Properties predicted by machine learning for real and hypothetical materials (not first-principles results):

crystal & functional & remark & threshold shift [V] \\
\hline
amorphous SiO$_{2}$/HfO$_{2}$ gate stack with 3.6×10¹⁴ cations/cm² in its 50% B–50% Ta oxide dipole layer & ML-r²SCAN & a learned potential made the glass; this method failed a lab check; the HfO2 is largely crystalline & -0.22 \\
a-SiO$_{2}$/a-HfO$_{2}$ (oxide layer: 50% Eu + 50% Y) & ML-r²SCAN & a learned potential made the glass; this method failed a lab check; the HfO2 is largely crystalline & -0.42 \\
a-SiO$_{2}$/a-HfO$_{2}$ (oxide layer: 75% Na + 25% Sc) & ML-r²SCAN & a learned potential made the glass; this method failed a lab check; the HfO2 is largely crystalline & -1.31 \\
amorphous SiO2/HfO2 with an oxide layer of 75% Pb and 25% Ti & ML-r²SCAN & a learned potential made the glass; this method failed a lab check; the HfO2 is largely crystalline & -0.74 \\
a-SiO$_{2}$/a-HfO$_{2}$ interface with TiO_x interlayer (Ti dose 10.9×10¹⁴ cm⁻²) & ML-r²SCAN & a learned potential made the glass; this method failed a lab check; the HfO2 is largely crystalline & -0.09 \\
a-SiO$_{2}$/a-HfO$_{2}$ (oxide layer: 75% V + 25% Nb) & ML-r²SCAN & a learned potential made the glass; this method failed a lab check; the HfO2 is largely crystalline & -0.24 \\
a-SiO$_{2}$/a-HfO$_{2}$ (oxide layer: 50% Na + 50% Sn) & ML-r²SCAN & a learned potential made the glass; this method failed a lab check; the HfO2 is largely crystalline & -0.84 \\
amorphous SiO2/HfO2 with an oxide layer of 75% Sr and 25% Dy & ML-r²SCAN & a learned potential made the glass; this method failed a lab check; the HfO2 is largely crystalline & -1.00 \\